Machine-learning estimates for materials that may not exist:

At the ML-r2SCAN+rVV10 level, the N–O antisite pair in C₁₇H₁₅MnNO₆ (C2/c) (charge: 0) shows an energy to exchange two nearby atoms of 1.87 eV.
According to ML-r2SCAN+rVV10, the Ta–Sb antisite pair in TaSbF₁₀ (P-1) (charge: 0) has an energy to exchange two nearby atoms of 0.25 eV.
According to ML-r2SCAN, amorphous HfSiO₄ with a Mo overlayer (remark: a learned potential made the glass) has a unrelaxed work of separation of 1.69 J/m².
At the ML-r2SCAN level, Zr3Sn on amorphous ZrO2 (remark: a learned potential made the glass) shows a unrelaxed work of separation of 3.20 J/m².
According to ML-r2SCAN+rVV10, C₁₃H₁₃N₃O₅ (P-1) has a mean electron mass of 8.3 m_e.
At the ML-PBEsol + spin-orbit coupling level, SiTe2 (P-3m1) shows a phonon-limited resistivity at 300 K of 56 μΩ cm.
According to ML-r2SCAN with HSE06 band edges, N_{Se} in rubidium indium selenide (I-42d) (at the allowed chemical potentials that minimize its formation energy) (remark: further charges may be stable) has a formation energy with Fermi level in mid gap of 3.09 eV.
At the ML-r2SCAN and HSE06 level, BaMnAsF (P4/nmm) shows a static permittivity of 12.6.